Estimates, from a fitted model

# ML-estimated formation enthalpy [eV/atom]; ML-estimated room-temperature thermal conductivity [W/(m K)]
CuSeO4: -0.82 3.10
Y5Se3: -1.56 4.30
Ni2V5: -0.14 8.1
SnLiF3: -2.67 1.79
Sn3Sr: -0.49 12.7
Tl3Zr2: -0.26 12.7
Al0.0594Cr1.9206Se3: -0.71 2.39
K0.99Na0.01O5.67: -0.42 1.22
Al0.9Eu0.1: -0.20 20.3
NaRb2Br3: -1.97 1.19
Ce3BaP2O11: -3.51 2.60
SnCl4: -1.07 1.25
MgTe3Se2O12: -1.26 1.58
Ca3La4Sn4Mo3O26: -2.72 1.84
Ge2Sb2O (Cmc21): -0.43 2.69
Al2DyN3: -1.69 6.8